1. SrMg2Ni (space group Cmcm, orthorhombic), neutral v_Sr defect, Sr-rich: ML-DFT-r2SCAN formation energy 2.0 eV
2. (100)-oriented Sr(H2SO4)2(HSO4)2 surface (space group P-1, triclinic): ML-r2SCAN+rVV10 surface formation energy 0.3 J m-2